Estimates, from a fitted model

# ML-estimated bulk modulus B [GPa]; ML-estimated volume per atom [Å^3]; ML-estimated Debye temperature [kelvin]
Co₄Si₅: 187 12.00 570
Nb₀.₀₆Re₀.₉₄Ni₃: 246 11.79 402
RbGdMg₂Se₂S₂: 41.3 26.3 251
Nb₀.₁Ta₀.₉N₀.₉₂₇: 343 10.86 489
Fe₂Bi₂H₅I₃O₁₀: 38.3 14.84 225
Co3N: 207 9.86 429
CdO7Se2: 36.8 14.45 278
Mn₃C₂: 203 9.14 602
FeTe₀.₉₂S₀.₀₈: 35.4 21.1 197
Y0.992La0.008As0.98P0.02O4: 142 12.99 489
Cs₄CeBF₁₀: 26.8 20.7 194
Ga2Mo: 148 15.43 390
NH₄P₄O₆F (P6/mmm): 18.4 12.24 309
NaBaPO₄: 65 13.96 385
Co2PdO4: 201 10.09 427
FePt₅ (Cmmm): 258 14.66 261
TeBr₂: 13.2 33.8 125
Eu2TiC2: 81 18.01 299
Ti₃Al₁.₁N₀.₀₂C₁.₇₈: 160 13.01 739
Ba₃H₆Lu₂O₉: 59 12.20 294
Cu₂Sn₀.₀₅W₀.₉₅S₄: 24.3 21.7 220
N₂Cr₃C: 288 8.53 766
Te₀.₉Se₀.₁: 20.3 32.7 152
KPdI3O9 (P-1): 28.1 16.25 216